| Formula | Symmetry | System | Functional | Remark | Result |
|---|---|---|---|---|---|
| BaZnSnBi | I4/mmm | (110) surface | an ML model of the study of adsorption in HSE06 (starting from r2SCAN's structures) | - | adsorption energy of O by HSE06 -0.08 eV |
| AlAsF6(20-25) slab | R-3 | - | ML-r2SCAN+rVV10 | - | ionization energy 8.23 eV |
| KMn(SeO4)2 | P-1 | - | ML-r²SCAN | - | shear modulus 20.5 GPa |
| Gd5Si3/β-Ga2O3(010) interface | - | - | ML-r2SCAN with HSE06 band edges | this method failed a lab check; 4f levels left out | electron barrier 0.07 eV |
| Zr3P2 | I4/mmm | - | ML-r2SCAN+rVV10 | - | bulk modulus 141 GPa |
| HfZrAu | I4mm | - | ML-r²SCAN | - | estimated band gap 0.00 eV |
| amorphous Si35In30W18Sn17 oxide | - | - | ML-r2SCAN+rVV10 | a learned potential made the glass | formation energy -2.26 eV/atom |
| C24H22Mn3N28(10-1) slab | C2 | from the bulk band edges | ML-r²SCAN | - | ionization energy 4.94 eV |
| LaRh6Sn3Si | P-6m2 | - | ML-r²SCAN | - | shear modulus 71 GPa |
| BaSr2As2 | P-3m1 | Ge_As defect, growth conditions most conducive to defect formation | ML-r2SCAN+rVV10 with HSE06 band edges | further charges may be stable | formation energy with Fermi level in mid gap 0.98 eV |
| CaxPb1−xHfO3 (x = 0.5)–La0.5Bi0.5In0.5Y0.5O3 heterointerface, pseudomorphic on PbSnO3(001) | - | - | an ML model of a dielectric-dependent hybrid+SOC | this method failed a lab check | electron barrier from the first layer into the second -0.51 eV |
| SiSe2 (silicon diselenide) | P2_1/c | As_Si defect | ML-HSE | further charges may be stable | transition level above valence band (+1/0) 1.25 eV |
| TiRe/CdS(0001) interface | - | - | ML-r2SCAN with HSE06 band edges | this method failed a lab check | electron barrier -0.26 eV |
| TaSe2/1L-SnS contact | - | - | ML-r2SCAN+rVV10 with HSE06 band edges | this method failed a lab check | electron barrier 1.90 eV |
| RbI(110)/HfSiO4(100) | - | - | ML-r2SCAN+rVV10 with HSE06 band edges | - | valence offset (film less substrate) 1.98 eV |
| NbS2/1L-BiOI contact | - | - | ML-r2SCAN+rVV10 with HSE06 band edges | this method failed a lab check | electron barrier 1.31 eV |